Calculated results with some random noise added

Crystal & Space group & System & Method & Result \\
\hline
wurtzite AlN & - & C_N substitution paired with substitutional S on the N sublattice & approximate HSE06 & binding energy with the Fermi level at the conduction band's bottom 0.26 eV \\
h-BN & P63/mmc & boron substituting for nitrogen next to nitrogen substituting for boron & approximate HSE06 & neutral-state association energy 7.14 eV \\